{"compound": "ZrB12 on β-Ga2O3(100)", "method": "ML-DFT-r2SCAN", "interface energy [J/m²]": 0.0}
{"compound": "Zr6FeAl2 contact to Ge(111)", "method": "ML-DFT-r2SCAN", "interface energy [J/m²]": -0.5}
{"compound": "NbS contact to InAlAs2(001)", "method": "ML-DFT-r2SCAN", "interface energy [J/m²]": 0.2}
{"compound": "Ta2Ni on BeTe(001)", "method": "ML-DFT-r2SCAN", "interface energy [J/m²]": 1.2}
{"compound": "Eu contact to InAs(001)", "method": "ML-DFT-r2SCAN", "interface energy [J/m²]": -3.6}
{"compound": "YSi contact to AlGaN2(0001)", "method": "ML-DFT-r2SCAN", "interface energy [J/m²]": 0.6}
{"compound": "LaRu2 contact to InAlP2(110)", "method": "ML-DFT-r2SCAN", "interface energy [J/m²]": -1.5}
{"compound": "RhSb contact to Ga2AsP(001)", "method": "ML-DFT-r2SCAN", "interface energy [J/m²]": 0.9}
{"compound": "PtBi2 contact to Si(001)", "method": "ML-DFT-r2SCAN", "interface energy [J/m²]": 0.5}
{"compound": "Sr contact to AlN(10-10)", "method": "ML-DFT-r2SCAN", "interface energy [J/m²]": 1.4}
{"compound": "Ti3AlC2 contact to Si(110), with segregated In", "method": "ML-DFT-r2SCAN", "interface energy [J/m²]": -0.5}
{"compound": "VRh contact to GaAs(001)", "method": "ML-DFT-r2SCAN", "interface energy [J/m²]": 0.5}
{"compound": "VIr contact to GaAs(110)", "method": "ML-DFT-r2SCAN", "interface energy [J/m²]": 1.2}
{"compound": "ErPt2 contact to InGaAs2(001)", "method": "ML-DFT-r2SCAN", "interface energy [J/m²]": 0.5}
{"compound": "Ca contact to c-BN(001)", "method": "ML-DFT-r2SCAN", "interface energy [J/m²]": 2.4}
{"compound": "MgY contact to InAlAs2(001)", "method": "ML-DFT-r2SCAN", "interface energy [J/m²]": -1.7}
{"compound": "RhPb contact to 4H-SiC(0001)", "method": "ML-DFT-r2SCAN", "interface energy [J/m²]": 0.9}
{"compound": "Mg contact to CdS(000-1)", "method": "ML-DFT-r2SCAN", "interface energy [J/m²]": -1.8}
{"compound": "ScAs contact to 3C-SiC(110)", "method": "ML-DFT-r2SCAN", "interface energy [J/m²]": 2.6}
{"compound": "ZrSi2 contact to ZnO(0001)", "method": "ML-DFT-r2SCAN", "interface energy [J/m²]": -3.0}
{"compound": "Ti2Ga3 contact to Si(001)", "method": "ML-DFT-r2SCAN", "interface energy [J/m²]": 0.8}
{"compound": "TiAl2 contact to ZnO(000-1)", "method": "ML-DFT-r2SCAN", "interface energy [J/m²]": -3.0}
{"compound": "Ti5Si3 contact to BAs(001)", "method": "ML-DFT-r2SCAN", "interface energy [J/m²]": 1.0}
{"compound": "CuGa2 on 6H-SiC(0001)", "method": "ML-DFT-r2SCAN", "interface energy [J/m²]": 1.4}